Machine-learning estimates, not calculations

monoclinic HfO2 [P21/c], F on O's site next to Te on O's site by ML-estimated HSE06 => binding energy (positive if they attract) (F_O(+1) + Te_O(-2) → F_O–Te_O(-1)) 1.4 eV
wurtzite aluminium nitride [P6_3mc, #186], (O_i–Fe_Al) defect complex by ML-HSE06 (remark: shallow levels aren't counted) => transition level below conduction band (-2/-3) 0.97 eV
zinc blende ZnS [F-43m, #216], (Cl_i–Na_Zn) defect complex by ML-predicted HSE06 => binding energy (positive if they attract) (Fermi level at the conduction band's bottom) -0.02 eV
cubic diamond (carbon), (Va_C–Nb_C) defect complex by ML-predicted HSE06 => binding energy (positive if they attract) (Nb_C(0) + v_C(-1) → Nb_C–v_C(-1)) 10.05 eV
β-Si3N4 [P63/m], Ti on Si's site next to interstitial Mn by surrogate HSE06 (remark: shallow levels aren't counted) => transition level above valence band (+3/+2) 0.21 eV
MgO [Fm-3m], Ti migration by the vacancy mechanism, rock-salt, on Mg's site, paired with a vacancy of Mg, charge -2 by ML-predicted HSE06 => migration barrier 2.37 eV
disilicon dinitride oxide [Cmc2_1, #36], vanadium interstitial migration, orthorhombic, q = +1 by estimated HSE06 => migration barrier 0.51 eV
theta-aluminum(III) oxide [C2/m, #12], (Mn_i–Be_i) defect complex by ML-HSE06 (remark: shallow levels aren't counted) => transition level above valence band (+2/+1) 4.71 eV
2H-moly disulfide, (Va_Mo–Si_Mo) defect complex by ML-predicted HSE06 => binding energy (positive if they attract) (Si_Mo(-2) + v_Mo(-1) → Si_Mo–v_Mo(-3)) 0.47 eV
zinc blende Si0.5Ge0.5 [F-43m, #216], (Sn_Ge–Bi_Si) defect complex, atomically ordered alloy by ML-HSE06 => binding energy (positive if they attract) (between neutral defects) 0.04 eV
carborundum [P6_3mc, #186], rhenium–vacancy pair moving on the carbon sublattice, 4H, q = +1 by ML-HSE06 => migration barrier 5.18 eV
rhombohedral lanthanum aluminium oxide [R-3c, #167], (Si_O–Ga_La) defect complex by ML-estimated HSE06 => binding energy (positive if they attract) (Ga_La(0) + Si_O(+2) → Ga_La–Si_O(+2)) 2.22 eV